1. La5Ga3Cu4Ru5 in P-6m2: ML-DFT-r2SCAN interband ε2 (0.5 eV) 76
2. NaCaLuF$_6$ in P3, No. 143: ML-DFT-HSE06 electronic polarisability 7.5 Å³ per formula unit
3. Sc$_4$CdIn$_3$Pt$_2$ in C2/m, No. 12: ML-DFT-r2SCAN volume 20.7 Å³ per atom
4. K$_2$ThTeO$_6$ in Fm$\bar{3}$m, No. 225: ML-DFT-r2SCAN estimated least direct gap with spin-orbit coupling 4.05 eV
5. FrKSOF$_{12}$ in R$\bar{3}$m, No. 166: ML-DFT-r2SCAN electron density of states mass 7.1 m_e
6. MgNd$_2$RuO$_6$ in P2$_1$/c, No. 14: ML-DFT-r2SCAN vibrational free energy (100 K) 60.0 meV/atom
7. Li4Co3PtPb in P4/mmm: ML-DFT-r2SCAN vibrational free energy (1000 K) -348 meV/atom
8. LaMgCoSi2 in I-4m2: ML-DFT-r2SCAN interband ε2 (0.75 eV) 31.4
9. Mg$_2$Cr$_5$NiAs$_2$N$_2$ in Imm2, No. 44: ML-DFT-r2SCAN universal anisotropy index 0.211
10. NiZn$_3$ in Cmmm, No. 65: ML-DFT-r2SCAN absorption of a small sphere in water (400 to 700 nm) 15.5 μm²/μm³
11. Ba$_6$MgAgIr$_2$ in Pma2, No. 28: ML-DFT-r2SCAN elastic constant (C11) 34 GPa
12. AlCaO(BO3) in Pnma: ML-DFT-HSE06 reflectance below the gap 0.0632
13. Sc5Zr in P21/m, neutral Sc vacancy, Sc-rich: ML-DFT-r2SCAN change of net moment 0.42 μB
14. ZnIn2SnO6 in Pcca: ML-DFT-r2SCAN electron mass (along c) 0.206 m_e
15. Ca$_3$ZnTa$_2$O$_9$ in P$\bar{3}$m1, No. 164, at T = 300 K: ML-DFT-r2SCAN frequency below which heat is carried (50%) 81.9 cm-1
16. Se$_{13}$H$_{14}$O$_7$ in C2/c, No. 15: ML-r²SCAN+SOC valence spin splitting coefficient α 0.0000 eV Å
17. Rb$_2$LiPdI$_5$ in P4/mmm, No. 123: ML-r²SCAN+rVV10 hole mass (in the ab plane) 1.29 m_e
18. Cmcm YSi(111) on P-4m2 CdZnTe2(100) [zincblende (110)], fit 4: ML-r²SCAN+rVV10 with HSE06 band edges (remark: this method failed a lab check) hole barrier 0.97 eV
19. La$_4$Cu$_9$Ga$_5$ in R$\bar{3}$m, No. 166: ML-DFT-r2SCAN plasmonic quality −ε1/ε2 at 633 nm 0.28
20. Ba$_5$S$_4$ in R$\bar{3}$m, No. 166: ML-DFT-r2SCAN cohesive energy 4.59 eV/atom
21. MgZnBeS3 in Pmn21: ML-DD-r²SCANH with spin-orbit coupling excess of the least direct gap over the band gap by DD-r2SCANH 0.017 eV
22. La$_3$Y$_{36}$Rh$_{14}$Au$_7$ in R$\bar{3}$, No. 148: ML-DFT-r2SCAN states at Fermi level with spin-orbit coupling 0.81 per eV per atom
23. Zn(NH$_3$)$_2$Se$_4$ in P2$_1$, No. 4: ML-r²SCAN+rVV10 electron density of states mass 1.59 m_e
24. Au12InAl3 in Cmmm: ML-DFT-r2SCAN states at Fermi level 0.283 per eV per atom